Surrogate-model predictions

P42/mnm MoO2(100) on R-3m PdCoO2(01-15) was studied in ML-predicted r²SCAN+rVV10, where its interface separation energy equals 1.51 J m-2.

Pm-3m LuPd(100) on Cmc21 K2Se3(010) was studied in ML-predicted r²SCAN+rVV10 (remark: this method failed a lab check: work of separation), where its interface separation energy equals 3.25 J m-2.

Within ML-predicted r²SCAN+rVV10, a LiCl(100)/Sr₂SnS₄(100) stack is found to have an interface separation energy of 0.34 J m-2.

Within ML-predicted r²SCAN+rVV10, a Nb(100)/TiSe(101̄0) stack is found to have an interface separation energy of 2.61 J m-2.